{"formula": "non-crystalline Ba23.7La21O55.3", "xc": "ML-r²SCAN with HSE06's shift", "remark": "a learned potential made the glass; this method failed a lab check", "estimated Tauc-plot optical bandgap [eV]": 4.1}
{"formula": "amorphous Ta22Se27Nb51", "xc": "ML-r²SCAN with HSE06's shift", "remark": "a learned potential made the glass; this method failed a lab check", "estimated Tauc-plot optical bandgap [eV]": 2.7}
{"formula": "non-crystalline Al18.5Ta13.1Ba3.9O64.5", "xc": "ML-r²SCAN with HSE06's shift", "remark": "a learned potential made the glass; this method failed a lab check", "estimated Tauc-plot optical bandgap [eV]": 5.0}
{"formula": "non-crystalline GaAsSe (atomic ratio Ga:As:Se = 51:27:22)", "xc": "ML-r²SCAN with HSE06's shift", "remark": "a learned potential made the glass; this method failed a lab check", "estimated Tauc-plot optical bandgap [eV]": 1.1}
{"formula": "non-crystalline Si22.3B9.1Ge3.5O65.2", "xc": "ML-r²SCAN with HSE06's shift", "remark": "a learned potential made the glass; this method failed a lab check", "estimated Tauc-plot optical bandgap [eV]": 6.7}
{"formula": "non-crystalline GeTeS (atomic ratio Ge:Te:S = 11:67:22)", "xc": "ML-r²SCAN with HSE06's shift", "remark": "a learned potential made the glass; this method failed a lab check", "estimated Tauc-plot optical bandgap [eV]": 0.7}
{"formula": "amorphous Zr69Ti20Co11 oxide", "xc": "ML-r²SCAN with HSE06's shift", "remark": "a learned potential made the glass; this method failed a lab check", "estimated Tauc-plot optical bandgap [eV]": 4.3}
{"formula": "amorphous Ge55Al45 oxynitride with 34% N", "xc": "ML-r²SCAN with HSE06's shift", "remark": "a learned potential made the glass; this method failed a lab check", "estimated Tauc-plot optical bandgap [eV]": 3.9}
{"formula": "non-crystalline Ta16.8Zr13.7O69.5", "xc": "ML-r²SCAN with HSE06's shift", "remark": "a learned potential made the glass; this method failed a lab check", "estimated Tauc-plot optical bandgap [eV]": 4.8}
{"formula": "non-crystalline Hf17.8Y9.8Si7.3O65", "xc": "ML-r²SCAN with HSE06's shift", "remark": "a learned potential made the glass; this method failed a lab check", "estimated Tauc-plot optical bandgap [eV]": 5.7}
{"formula": "non-crystalline Hf21.4Sc19O36.4N23.3", "xc": "ML-r²SCAN with HSE06's shift", "remark": "a learned potential made the glass; this method failed a lab check", "estimated Tauc-plot optical bandgap [eV]": 3.4}
{"formula": "amorphous Ta38Hf29Nb22Y11 oxide", "xc": "ML-r²SCAN with HSE06's shift", "remark": "a learned potential made the glass; this method failed a lab check", "estimated Tauc-plot optical bandgap [eV]": 4.5}
{"formula": "non-crystalline Si13.4Al13La11.9O56.8N4.9", "xc": "ML-r²SCAN with HSE06's shift", "remark": "a learned potential made the glass; this method failed a lab check", "estimated Tauc-plot optical bandgap [eV]": 5.5}
{"formula": "amorphous Si77La17Zr6 oxynitride with 28% N", "xc": "ML-r²SCAN with HSE06's shift", "remark": "a learned potential made the glass; this method failed a lab check", "estimated Tauc-plot optical bandgap [eV]": 4.6}
{"formula": "non-crystalline Zr32.7Ga7.2O27.6N32.4", "xc": "ML-r²SCAN with HSE06's shift", "remark": "a learned potential made the glass; this method failed a lab check", "estimated Tauc-plot optical bandgap [eV]": 3.0}
{"formula": "non-crystalline Hf35.8B3.1O30.5N30.5", "xc": "ML-r²SCAN with HSE06's shift", "remark": "a learned potential made the glass; this method failed a lab check", "estimated Tauc-plot optical bandgap [eV]": 3.3}
{"formula": "non-crystalline Si13.6Sn10.8Ga7.9Zn3.6O64.2", "xc": "ML-r²SCAN with HSE06's shift", "remark": "a learned potential made the glass; this method failed a lab check", "estimated Tauc-plot optical bandgap [eV]": 3.5}
{"formula": "amorphous Hf72Sb28 oxide", "xc": "ML-r²SCAN with HSE06's shift", "remark": "a learned potential made the glass; this method failed a lab check", "estimated Tauc-plot optical bandgap [eV]": 4.4}
{"formula": "non-crystalline MgGeAsSe (atomic ratio Mg:Ge:As:Se = 11:19:4:66)", "xc": "ML-r²SCAN with HSE06's shift", "remark": "a learned potential made the glass; this method failed a lab check", "estimated Tauc-plot optical bandgap [eV]": 1.9}
{"formula": "non-crystalline InAsSe (atomic ratio In:As:Se = 27:7:66)", "xc": "ML-r²SCAN with HSE06's shift", "remark": "a learned potential made the glass; this method failed a lab check", "estimated Tauc-plot optical bandgap [eV]": 1.3}
{"formula": "non-crystalline In28.3Zn9.7W2.4O59.5", "xc": "ML-r²SCAN with HSE06's shift", "remark": "a learned potential made the glass; this method failed a lab check", "estimated Tauc-plot optical bandgap [eV]": 2.4}
{"formula": "non-crystalline GaGeTe (atomic ratio Ga:Ge:Te = 44:29:27)", "xc": "ML-r²SCAN with HSE06's shift", "remark": "a learned potential made the glass; this method failed a lab check", "estimated Tauc-plot optical bandgap [eV]": 0.7}
{"formula": "non-crystalline Si32.7Mg1O66.3", "xc": "ML-r²SCAN with HSE06's shift", "remark": "a learned potential made the glass; this method failed a lab check", "estimated Tauc-plot optical bandgap [eV]": 7.7}
{"formula": "non-crystalline Ti30.2La3.7O66", "xc": "ML-r²SCAN with HSE06's shift", "remark": "a learned potential made the glass; this method failed a lab check", "estimated Tauc-plot optical bandgap [eV]": 4.1}
{"formula": "amorphous Si76Mo24 oxynitride with 60% N", "xc": "ML-r²SCAN with HSE06's shift", "remark": "a learned potential made the glass; this method failed a lab check", "estimated Tauc-plot optical bandgap [eV]": 3.3}
{"formula": "amorphous Hf59Ti23Ge18 oxide", "xc": "ML-r²SCAN with HSE06's shift", "remark": "a learned potential made the glass; this method failed a lab check", "estimated Tauc-plot optical bandgap [eV]": 4.4}
{"formula": "amorphous Ni61Al23P8K8 oxide", "xc": "ML-r²SCAN with HSE06's shift", "remark": "a learned potential made the glass; this method failed a lab check", "estimated Tauc-plot optical bandgap [eV]": 4.4}
{"formula": "non-crystalline Al18.2Si18.2O63.6", "xc": "ML-r²SCAN with HSE06's shift", "remark": "a learned potential made the glass; this method failed a lab check", "estimated Tauc-plot optical bandgap [eV]": 6.3}
{"formula": "non-crystalline GaTeSe (atomic ratio Ga:Te:Se = 10:85:5)", "xc": "ML-r²SCAN with HSE06's shift", "remark": "a learned potential made the glass; this method failed a lab check", "estimated Tauc-plot optical bandgap [eV]": 0.6}
{"formula": "non-crystalline Ti13Ta9.5Hf9.2O68.3", "xc": "ML-r²SCAN with HSE06's shift", "remark": "a learned potential made the glass; this method failed a lab check", "estimated Tauc-plot optical bandgap [eV]": 4.3}
{"formula": "non-crystalline Ge18.3Hf7.9W5.4O68.5", "xc": "ML-r²SCAN with HSE06's shift", "remark": "a learned potential made the glass; this method failed a lab check", "estimated Tauc-plot optical bandgap [eV]": 4.5}
{"formula": "non-crystalline Ge24.7Si8.7O66.7", "xc": "ML-r²SCAN with HSE06's shift", "remark": "a learned potential made the glass; this method failed a lab check", "estimated Tauc-plot optical bandgap [eV]": 5.2}